# A fitted model's guesses

lanthanum in iridium at 750 K
functional: ML-r2SCAN
free energy of segregation to grain boundaries: -2.19 eV

ordered RbBr0.2Cl0.8 in I4/m, tetragonal
functional: ML-r2SCAN+rVV10
hole mass: 3.9 m_e

Zr2N in Fd-3m, neutral N vacancy, N-rich
functional: ML-r2SCAN
defect formation energy: 4.10 eV

rhombohedral Al2O3(01-12) deposited on cubic Cu3VS4(100), fit 2
functional: ML-r2SCAN+rVV10 with HSE06 band edges
valence offset (film less substrate): -2.20 eV